Estimated by a model fitted to DFT

surrogate r2SCAN+rVV10 run on Fddd TiSi2 (010) on a P-3m1 PtSe2 (0001) substrate finished: work of separation per unit area = 0.88 J/m2
surrogate r2SCAN+rVV10 run on P6_222 TaGe2 (10-11) on an I4/mcm Ir3Si (110) substrate finished: work of separation per unit area = 4.54 J/m2
surrogate r2SCAN+rVV10 run on C2/m AlNbO4 (20-1) on a Pnma MoO3 (100) substrate finished: work of separation per unit area = 0.36 J/m2
surrogate r2SCAN+rVV10 run on P4/mbm Nb3Si2 (110) on a Pnnm PtGe2 (010) substrate finished: work of separation per unit area = 3.42 J/m2
surrogate r2SCAN+rVV10 run on I4/m Ti5Se4(110) on P63/mmc PtSb(10-10) finished: work of separation per unit area = 0.88 J/m2
surrogate r2SCAN+rVV10 run on P42/n Nb3Si(110) on P3121 AlAsO4(01-12) (remark: this method failed a lab check: work of separation) finished: work of separation per unit area = 3.39 J/m2
surrogate r2SCAN+rVV10 run on P213 RhSi(100) on Pm-3m TlBr(110) (remark: this method failed a lab check: work of separation) finished: work of separation per unit area = 0.71 J/m2
surrogate r2SCAN+rVV10 run on P6_3/mmc Re (10-11) on a Pm-3m PaIr3 (100) substrate finished: work of separation per unit area = 5.9 J/m2